delta-strontium metasilicate, Li_Sr
functional: ML-DD-RSH-CAM
remark: further charges may be stable
(0/-) level relative to the valence band maximum: 2.56 eV

(10-11)-oriented hexagonal GdBr2F surface (P6_3/mmc), from the bulk band edges
functional: ML-r²SCAN+rVV10
ionization potential (IP): 7.59 eV

monoclinic Ca2Ag2F7 (C2/m)
functional: ML-HSE06
estimated band gap: 0.91 eV

InAs1−xSbx (x = 0.0625)–InxGa1−xAs (x = 0.3125) heterointerface grown on InP(001)
functional: ML-HSE06+SOC
remark: this method failed a lab check
valence-band edge of the first layer above that of the second layer: 0.17 eV

PdBi2 contact to MoSSe monolayer (S side down)
functional: ML-r²SCAN+rVV10
unrelaxed work of separation W_sep: 0.40 J/m²

Zr4TaC5 (I4/mmm)
functional: ML-r2SCAN
formation enthalpy: -0.95 eV atom⁻¹

(1-10)-oriented triclinic Ba4Te3S3O22 surface (P-1)
functional: ML-RPBE
E_ads(H) from RPBE: -0.05 eV

CaYPt2Au2O2 (Pmm2)
functional: ML-r²SCAN+rVV10
estimated band gap: 0.00 eV